Fe(100)/1L-h-BN junction | ML-r2SCAN+rVV10 | Wad (unrelaxed) 0.8 J/m2
Au, single zirconium impurity atom | ML-r2SCAN | dissolution energy from the elemental solute -1.8 eV
Sc6MgIn5 in Immm, no. 71 | ML-r2SCAN | intraband plasma frequency 2.8 eV
Co6FeAs in C2 | ML-r2SCAN | predicted bandgap energy 0.0 eV
BeCd7S8 in F-43m, no. 216, neutral sulfur vacancy (V(S)), S-rich conditions | ML-r2SCAN+rVV10 | ΔEf 2.7 eV
MnPtTe4 in C2/m | ML-r2SCAN | intraband plasma energy at the r2SCAN level 3.3 eV
Ca3SnSe4 in Pmmm | ML-r2SCAN+rVV10 | electron band mass 0.23 m0
Sr2ClO3 in C222, no. 21 | ML-r2SCAN | heat of formation -2.4 eV/atom